A fitted model's guesses for real and hypothetical materials (not simulated directly)

[ML-r2SCAN+rVV10] amorphous Co59Cu41 oxynitride with 30% N (remark: a learned potential made the glass): density = 5.57 g/cm³
[ML-r2SCAN+rVV10] amorphous Ge33As16Te51 (remark: a learned potential made the glass): density = 5.32 g/cm³
[ML-r2SCAN] amorphous iron-tungsten-boron (79 at.% Fe, 6 at.% W and 15 at.% B) (remark: a learned potential made the glass): density = 8.46 g/cm³
[ML-r2SCAN+rVV10] non-crystalline zirconium-arsenic-selenium (23 at.% Zr, 37 at.% As and 40 at.% Se) (remark: a learned potential made the glass): density = 5.00 g/cm³
[ML-r2SCAN+rVV10] non-crystalline B19.4Si11Ge6.2O63.4 (remark: a learned potential made the glass): density = 2.31 g/cm³
[ML-r2SCAN+rVV10] amorphous Ti59B41 oxide (remark: a learned potential made the glass): density = 3.17 g/cm³
[ML-r2SCAN+rVV10] non-crystalline Ga26.4Al6.6Sn5.8O61.2 (remark: a learned potential made the glass): density = 5.23 g/cm³
[ML-r2SCAN+rVV10] non-crystalline Si26.5Al13.7O32.3N27.5 (remark: a learned potential made the glass): density = 2.88 g/cm³
[ML-r2SCAN+rVV10] non-crystalline Hf16.4Nb14.5O69.1 (remark: a learned potential made the glass): density = 6.81 g/cm³
[ML-r2SCAN] amorphous iron-cobalt-tantalum (42 at.% Fe, 33 at.% Co and 25 at.% Ta) (remark: a learned potential made the glass): density = 11.29 g/cm³
[ML-r2SCAN+rVV10] amorphous Si37Ge16Se47 (remark: a learned potential made the glass): density = 3.65 g/cm³
[ML-r2SCAN+rVV10] non-crystalline indium-silicon-selenium (3 at.% In, 7 at.% Si and 90 at.% Se) (remark: a learned potential made the glass): density = 4.12 g/cm³
[ML-r2SCAN] amorphous Fe51B19Co25Y5 (remark: a learned potential made the glass): density = 7.32 g/cm³
[ML-r2SCAN] amorphous iron-cobalt-lanthanum (69 at.% Fe, 20 at.% Co and 11 at.% La) (remark: a learned potential made the glass): density = 7.45 g/cm³
[ML-r2SCAN+rVV10] non-crystalline Ta16.3B11.4Ti4.9O67.5 (remark: a learned potential made the glass): density = 5.52 g/cm³
[ML-r2SCAN+rVV10] non-crystalline Te20.4Ti5.4Bi4.4Ta3.4O66.5 (remark: a learned potential made the glass): density = 5.98 g/cm³
[ML-r2SCAN+rVV10] non-crystalline Si23.1Ga12.8Sr4O41.5N18.6 (remark: a learned potential made the glass): density = 3.53 g/cm³
[ML-r2SCAN+rVV10] non-crystalline tin-germanium-antimony-tellurium (6 at.% Sn, 7 at.% Ge, 8 at.% Sb and 79 at.% Te) (remark: a learned potential made the glass): density = 5.78 g/cm³
[ML-r2SCAN] amorphous Cu73Ti27 (remark: a learned potential made the glass): density = 7.51 g/cm³
[ML-r2SCAN+rVV10] non-crystalline germanium-silicon-selenium (18 at.% Ge, 58 at.% Si and 24 at.% Se) (remark: a learned potential made the glass): density = 3.65 g/cm³
[ML-r2SCAN+rVV10] amorphous Nb94La6 oxide (remark: a learned potential made the glass): density = 4.31 g/cm³
[ML-r2SCAN] amorphous nickel-silicon-boron (81 at.% Ni, 8 at.% Si and 11 at.% B) (remark: a learned potential made the glass): density = 8.33 g/cm³
[ML-r2SCAN] amorphous tungsten-zirconium-silicon (58 at.% W, 16 at.% Zr and 26 at.% Si) (remark: a learned potential made the glass): density = 13.00 g/cm³
[ML-r2SCAN+rVV10] amorphous Si64Mg36 oxynitride with 37% N (remark: a learned potential made the glass): density = 2.82 g/cm³
[ML-r2SCAN+rVV10] non-crystalline Al18Ta11.7Ba7O63.3 (remark: a learned potential made the glass): density = 5.45 g/cm³
[ML-r2SCAN+rVV10] amorphous Bi52P48 oxide (remark: a learned potential made the glass): density = 6.12 g/cm³
[ML-r2SCAN+rVV10] amorphous In77Mg23 oxide (remark: a learned potential made the glass): density = 6.24 g/cm³
[ML-r2SCAN+rVV10] amorphous Ta55Al39Ti6 oxide (remark: a learned potential made the glass): density = 6.13 g/cm³
[ML-r2SCAN+rVV10] non-crystalline W15.7Hf12.4O71.9 (remark: a learned potential made the glass): density = 6.63 g/cm³
[ML-r2SCAN] amorphous cobalt-tantalum-boron (79 at.% Co, 8 at.% Ta and 13 at.% B) (remark: a learned potential made the glass): density = 9.72 g/cm³
[ML-r2SCAN] amorphous cobalt-zirconium-chromium (73 at.% Co, 21 at.% Zr and 6 at.% Cr) (remark: a learned potential made the glass): density = 8.13 g/cm³
[ML-r2SCAN] amorphous iron-hafnium-silicon (94 at.% Fe, 2 at.% Hf and 4 at.% Si) (remark: a learned potential made the glass): density = 7.74 g/cm³